All results below come from a machine-learned surrogate that estimates what the named method would give; none is a calculation or measurement. Some random noise has been added.

For reference, the surrogate HSE06 complex binding energy (neutral pair from neutral constituents, energy cost of separating the pair) for the Si_W-H_i associate in 2H-WSe2 is 1.2 eV.
Within surrogate HSE06, the complex binding energy (neutral defects, > 0 is attractive) for Ti replacing Si complexed with Cu replacing Si in 3C-silicon carbide comes to 0.0 eV.
Using surrogate HSE06, we find that the binding energy (positive = bound) for neutral pair from neutral constituents for a Co dopant on an In site complexed with a Hf dopant on an In site (Co_In–Hf_In) in bixbyite diindium trioxide (Ia3̄) is 0.2 eV.
If you need the pair binding energy for neutral defects (energy cost of separating the pair) for the tellurium–antimony complex (Te_O–Sb_O) in cubic indium oxide, surrogate HSE06 gives 0.3 eV.
Surrogate HSE06 predicts the E_bind for neutral defects (> 0 is attractive) for Cl on C's site next to interstitial O in C (Fd-3m) to be about 4.3 eV.
With the surrogate HSE06 functional, the binding energy (positive if they attract) (between neutral defects) for substitutional bismuth on the aluminum site paired with an aluminum vacancy in wurtzite aluminum nitride works out to 5.46 eV.
At the surrogate HSE06 level, the complex binding energy for neutral pair from neutral constituents (energy released on pairing) for the (C_Te–Na_i) defect complex in zinc-blende CdTe (F-43m, no. 216) is 1.6 eV.
With the surrogate HSE06 functional, the pair binding energy (neutral defects, > 0 is attractive) for P on Ge's site next to Pt on Ge's site in alpha-quartz GeO2 (P3121) works out to about 3.8 eV.
The value we adopt for the surrogate HSE06 pairing energy (positive = bound) for neutral pair from neutral constituents of an As(O)-Cu(Hf) pair in monoclinic hafnium dioxide is 3.71 eV.
In surrogate HSE06, the binding energy of the complex (positive = bound) for neutral defects associated with a complex of a Br atom occupying an As lattice site and Sc in an interstitial position in B3 AlAs is about -0.17 eV.
The surrogate HSE06 value of the E<sub>bind</sub> (> 0 is attractive) for neutral pair from neutral constituents for a defect pair of a carbon substitutional on indium and an interstitial fluorine atom in bixbyite In<sub>2</sub>O<sub>3</sub> is about 1.83 eV.
The value we adopt for the surrogate HSE06 complex binding energy (neutral defects, energy cost of separating the pair) of a complex of oxygen-site arsenic and lithium in an interstitial position in anatase TiO₂ is about 1.3 eV.
